BeTiSi2O7 in C2 was studied in ML-r²SCAN shifted to the HSE06 gap, where its refractive index at 589 nm equals 1.89.

FrHCl2 in Immm was studied in ML-r²SCAN+rVV10 shifted to the HSE06 gap, where its refractive index at 589 nm equals 1.64.

Within ML-r²SCAN+U+rVV10 shifted to the HSE06 gap, Cs3TiF6 in Immm is found to have a refractive index at 589 nm of 1.51.

Within ML-r²SCAN shifted to the HSE06 gap, Al3TaO7 in C2221 is found to have a refractive index at 589 nm of 1.92.

Within ML-r²SCAN+rVV10 shifted to the HSE06 gap, LaBiOS2 in P-4m2 is found to have a refractive index at 589 nm of 3.84.

MgSiSb2O7 in Pbca was studied in ML-r²SCAN shifted to the HSE06 gap, where its refractive index at 589 nm equals 1.96.

Within ML-r²SCAN shifted to the HSE06 gap, LaTa3O9 in Pnma is found to have a refractive index at 589 nm of 2.24.

TiTcO4 in P-1 was studied in ML-r²SCAN shifted to the HSE06 gap, where its refractive index at 589 nm equals 3.13.

Within ML-r²SCAN shifted to the HSE06 gap, RbLiN2H4S2O6 in P-1 is found to have a refractive index at 589 nm of 1.55.

Within ML-r²SCAN+rVV10 shifted to the HSE06 gap, C8H6N4OBi in P-1 is found to have a refractive index at 589 nm of 2.03.

K3La2YSe6 in C2/m was studied in ML-r²SCAN+rVV10 shifted to the HSE06 gap, where its refractive index at 589 nm equals 2.39.

Within ML-r²SCAN shifted to the HSE06 gap, Al35NbN36 in P3m1 is found to have a refractive index at 589 nm of 2.06.

Within ML-r²SCAN shifted to the HSE06 gap, strontium phosphide in P42/nmc is found to have a refractive index at 589 nm of 2.98.

KLiBaZnF6 in F-43m was studied in ML-r²SCAN shifted to the HSE06 gap, where its refractive index at 589 nm equals 1.53.

Within ML-r²SCAN shifted to the HSE06 gap, RbBa2TaO5 in Immm is found to have a refractive index at 589 nm of 1.95.

Within ML-r²SCAN+rVV10 shifted to the HSE06 gap, FrGaS2 in C2/c is found to have a refractive index at 589 nm of 2.07.

BaHgHf7O16 in R3 was studied in ML-r²SCAN shifted to the HSE06 gap, where its refractive index at 589 nm equals 2.13.

Within ML-r²SCAN+rVV10 shifted to the HSE06 gap, Ag3InS3 in R3c is found to have a refractive index at 589 nm of 2.82.

Within ML-r²SCAN+U shifted to the HSE06 gap, NiMn(SeO4)2 in I41/acd is found to have a refractive index at 589 nm of 1.89.

ZnAu3O3F9 in Pca21 was studied in ML-r²SCAN shifted to the HSE06 gap, where its refractive index at 589 nm equals 2.01.

Within ML-r²SCAN+U shifted to the HSE06 gap, Ca2HfZrTiO8 in Cmc21 is found to have a refractive index at 589 nm of 2.06.

Within ML-r²SCAN+U+rVV10 shifted to the HSE06 gap, C3H3MnLiO6 in Pbcn is found to have a refractive index at 589 nm of 1.61.

Within ML-r²SCAN shifted to the HSE06 gap, CaAuN3 in C2/m is found to have a refractive index at 589 nm of 3.29.

cesium zirconium bromide in P-42m was studied in ML-r²SCAN+rVV10 shifted to the HSE06 gap, where its refractive index at 589 nm equals 1.95.